Estimated by a model fitted to DFT

ML-estimated r2SCAN+rVV10 gives Nb₅Ge₃(211) [I4/mcm] grown on TbZn(100) [Pm-3m] a work of separation of 3.21 J/m².
ML-estimated r2SCAN+rVV10 predicts that F-43m SiGe(110) on Fm-3m Li2Te(110) has a work of separation of 0.83 J/m².
ML-estimated r2SCAN+rVV10 gives LaAsTe(001) [Pnma] grown on TlBiS₂(10-14) [R-3m] a work of separation of 0.8 J/m².
ML-estimated r2SCAN+rVV10 gives NbSi₂(0001) [P6₂22] grown on Y₂C(0001) [R-3m] a work of separation of 2.89 J/m².